formula  space group  case  theory  remark  result
Ag2CPt3S8  P2/m  -  ML-r2SCAN meta-GGA  -  hole mass 0.97 m_e
TlBiP2S6  P21  (101) surface  ML-r2SCAN meta-GGA  -  ionization energy 6.09 eV
solid solution of vanadium in aluminum at a temperature of 800 K  -  -  ML-r2SCAN meta-GGA  -  free energy of segregation to grain boundaries -0.22 eV
U2Sn3GeO14  Cm  (100) surface  ML-r²SCAN+U+rVV10  -  ionization energy 7.98 eV
CsTa(AsO4)2  C2/m  -  ML-r2SCAN meta-GGA  -  hole mass 5.5 m_e
a-S-Te-Ge (32 at.% Te and 3 at.% Ge, balance S)  -  -  ML-r²SCAN with HSE06's shift  a learned potential made the glass; this method failed a lab check  estimated Tauc gap 1.03 eV
a-Si-S-Sb-Ge (25 at.% S, 19 at.% Sb and 6 at.% Ge, balance Si)  -  -  ML-HSE06 hybrid DFT  a learned potential made the glass  estimated gap without tail states 1.78 eV
AgGaSiS4  I-4  interstitial H, in the growth that favours it most  ML-r²SCAN with HSE06 band edges  further charges may be stable  formation energy with Fermi level in mid gap 1.65 eV
Zr-Ir-Cu compound ZrIrCu  Cmcm  (010) surface  ML-r2SCAN meta-GGA  -  work function 4.38 eV
LaAlxY1−xO3 (x = 0.25)–PbTiO3 heterointerface on BiScO3(001)  -  -  an ML model of a dielectric-dependent hybrid+SOC  this method failed a lab check  electron barrier from the first layer into the second -3.28 eV
tantalum iridium boride (Ta2IrB2)  Pnnm  (010) surface  an ML model of the study of adsorption in HSE06 (starting from r²SCAN's structures)  -  adsorption energy of F by HSE06 -1.13 eV
Fe-Pd-Pt compound FePd4Pt5  Cmmm  -  ML-r2SCAN meta-GGA  -  estimated band gap 0.00 eV
CrP2 on a Ga2AsSb (001) substrate  -  -  ML-r²SCAN with HSE06 band edges  this method failed a lab check  electron barrier 0.20 eV
TiAl(101) on Li2O(110) (antifluorite structure)  -  -  ML-r²SCAN+rVV10  this method failed a lab check  work of separation 1.43 J/m²
aluminum niobium fluoride (AlNbF6)  P-1  -  ML-r²SCAN+U  -  electron effective mass 14.4 electron masses
Nd2Zn2O5 on AlGaAs2  -  -  ML-r²SCAN with hybrid band edges  a learned potential made the glass; this method failed a lab check; 4f levels left out  electron barrier 0.18 eV
amorphous Ni-Nb-Mo alloy (17 at.% Nb and 3 at.% Mo, balance Ni)  -  -  ML-r2SCAN meta-GGA  a learned potential made the glass  density 9.12 g/cm³
In-Re-Ni compound In3ReNi6  Cmc21  Vac_Ni⁰, μ_Ni at the Ni-rich limit  ML-r2SCAN meta-GGA  -  formation energy 0.49 eV
LiF (100)/Mg2PN3 (100) junction  -  -  ML-r²SCAN+rVV10  this method failed a lab check  work of separation 0.89 J/m²
Mo-Co-Ni compound MoCo3Ni3  P21/m  -  ML-r2SCAN meta-GGA  -  estimated band gap 0.00 eV
Dy2SrTiO6  P21/c  -  ML-r2SCAN meta-GGA  -  electronic permittivity 4.51
rubidium barium vanadium oxide (RbBa2VO5)  P1  (011) surface  an ML model of the study of adsorption in HSE06+D4 (starting from r²SCAN's structures)  -  adsorption energy of CO by HSE06+D4 -0.86 eV
titanium vanadium nitride (Ti2VN3)  Pnma  (101) surface  ML-r2SCAN meta-GGA  -  surface energy 1.59 J/m²
amorphous silicon magnesium oxide (Si0.74Mg0.26O1.74)  -  -  ML-r2SCAN meta-GGA  a learned potential made the glass  estimated gap with tail states 4.45 eV
Li2CdSiS4  P213  at 300 K  ML-r2SCAN meta-GGA  -  isotopically pure lattice thermal conductivity 3.06 W/(m K)
Ca4Sb2O  I4/mmm  (001) surface  ML-r²SCAN+rVV10  -  ionization energy 3.85 eV
AsSI  P3m1  -  ML-r²SCAN+rVV10  -  hole mass 0.91 m_e
Al0.0625Ga0.9375As0.4375Sb0.5625/In0.625Al0.375P0.5Sb0.5 on InP(001)  -  -  ML-HSE06+SOC  this method failed a lab check  hole barrier from the first layer into the second 0.19 eV
Pr3W4O16F  P-1  Sb_W  ML-r²SCAN with HSE06 band edges  further charges may be stable; 4f levels left out  transition level above valence band (0/-1) 1.70 eV
a-HfLaON (24.9 at.% Hf, 13.4 at.% La, 45.7 at.% O and 16.1 at.% N)  -  -  ML-r²SCAN with HSE06's shift  a learned potential made the glass; this method failed a lab check  estimated Tauc gap 3.66 eV
solid solution of aluminum in palladium at a temperature of 600 K  -  -  ML-r2SCAN meta-GGA  -  free energy of segregation to grain boundaries -0.17 eV
amorphous aluminum lanthanum tantalum oxide (Al0.39La0.33Ta0.28O1.78)  -  -  ML-r2SCAN meta-GGA  a learned potential made the glass  formation energy -3.32 eV/atom